Estimates, from a fitted model

Columns: ML-estimated IP [electronvolts]; ML-estimated band gap [eV]
Rb$_3$H$_{12}$B$_6$BrO$_4$ [P6$_3$mc] = 6.94 5.93
LaTeO = 4.56 1.03
Al$_2$Li$_2$Na$_3$Cl$_{11}$ = 8.33 7.21
ZnRb$_2$K$_2$Sb$_2$ = 3.06 1.37
ZnCa$_2$P$_2$ = 3.88 1.85
Ne$_{0.8}$Nd$_{0.2}$ = 10.03 8.37
Cu$_{1.15}$Li$_{0.85}$SnO$_3$ = 5.63 2.19
SiH6CBr3N = 6.70 4.30